Estimates, from a fitted model

Pr3Si2O8Br / ML-estimated band gap / 5.69 eV
<!-- Zn2Bi2O5 ML-estimated band gap: 2.54 electron-volts -->